Values estimated by a neural network for possibly hypothetical materials (not simulated directly).

Within ML-r2SCAN meta-GGA, ZrHf₂Ho₂ [No. 71] is found to have a reflectance (550 nm) of 53.7 %.

RaLaFe₂O₆ [No. 155] was studied in ML-r2SCAN+U, where its interband ε2 (0.75 eV) equals 4.25.

KPO3 [P-1] was studied in ML-r2SCAN meta-GGA, where its hydrostatic bulk modulus equals 28 GPa.

Within ML-r2SCAN meta-GGA, Mn₂HgSiTeS₃ [No. 1] is found to have a strongest infrared line's intensity of 487 km/mol.

HfCuAs₂ [No. 129] was studied in ML-r2SCAN meta-GGA, where its reflectance (633 nm) equals 55.4 %.

Within ML-r2SCAN meta-GGA, Mg₇ZrNb₂Al₂Rh₈ [No. 74] is found to have a density of 6.97 g/cm³.

Zr₈AgZn₂ [No. 12] was studied in ML-r2SCAN meta-GGA, where its rms Fermi velocity equals 2.26 ×10⁵ m/s.

Within ML-r2SCAN meta-GGA, Zr₃Ni₈Ga [No. 160] is found to have a resistivity times mean free path along worst axis of 21.8 ×10⁻¹⁶ Ω m².

C₆H₄BrCo₂N₅ [No. 9] was studied in ML-r2SCAN+rVV10, where its elastic constant (C33) equals 55 GPa.

Rb3GaF6 [P21/c] was studied in ML-r2SCAN meta-GGA, where its predicted least direct gap slope with log volume equals -5.02 eV.

amorphous Al65Zr18Si17 oxide was studied in ML-r2SCAN with HSE06's shift (remark: a learned potential made the glass; this method failed a lab check), where its refractive index at 633 nm equals 1.752.

Within ML-r2SCAN meta-GGA, YOI [No. 59] is found to have a density of 4.71 g/cm³.

Within ML-r2SCAN+rVV10, CuZnMn2Te4 [P-42m] is found to have a lead of parallel spins over the best other order of -76 meV per magnetic atom.

Within ML-r2SCAN+rVV10 shifted to the HSE06 gap, RbCs2Ag3P2 [R-3m] is found to have a refractive index at 589 nm (across c) of 3.21.

ZrGe (001) on a GaF₃ (101̄4) substrate was studied in ML-r2SCAN+rVV10, where its shortest distance across equals 2.03 Å.

Within ML-r2SCAN meta-GGA, BiP [No. 225] is found to have a mean interband ε2 from 800 to 2500 nm of 56.8.